Values estimated by a neural network for real and hypothetical materials:

## La2Ir2O7 (Fd-3m), Ir/La site exchange, charge: 0
ML-DFT-r2SCAN results
formation energy of a close antisite pair: 3.6 eV

## Re3PdN (Pm-3m), Re/Pd site exchange, charge: 0
ML-DFT-r2SCAN results
formation energy of a close antisite pair: 1.3 eV

## MgZr2O5 (Cmcm), Zr/Mg site exchange, charge: 0
ML-DFT-r2SCAN results
formation energy of a close antisite pair: 0.8 eV

## TbHoAs2 (Cmmm), Tb/As site exchange, charge: 0
ML-DFT-r2SCAN results
formation energy of a close antisite pair: 7.6 eV